Estimates for ideal, clean interfaces

{"compound": "ScAl3(110)/CrB4(100)", "method": "estimated r2SCAN+rVV10", "work of interfacial separation [J/m²]": 4.26}
{"compound": "LaCu2(0001)/cubic HfO2(111)", "method": "estimated r2SCAN+rVV10", "remark": "this method failed a lab check: work of separation", "work of interfacial separation [J/m²]": 1.17}
{"compound": "LaPb3(111)/SrMg(111)", "method": "estimated r2SCAN+rVV10", "work of interfacial separation [J/m²]": 1.32}
{"compound": "ScNi2(110)/NbGa3(101)", "method": "estimated r2SCAN+rVV10", "work of interfacial separation [J/m²]": 3.67}
{"compound": "TaS2(0001)/NaNO3(0001)", "method": "estimated r2SCAN+rVV10", "remark": "this method failed a lab check: work of separation", "work of interfacial separation [J/m²]": 0.19}
{"compound": "Fm-3m Pd(110) on Pm-3n Nb3Sn(111)", "method": "estimated r2SCAN+rVV10", "work of interfacial separation [J/m²]": 5.01}
{"compound": "NbSb2(10-1)/WTe2(001)", "method": "estimated r2SCAN+rVV10", "work of interfacial separation [J/m²]": 0.32}
{"compound": "MnF2(110)/Ag2GeS3(110)", "method": "estimated r2SCAN+rVV10", "work of interfacial separation [J/m²]": 0.5}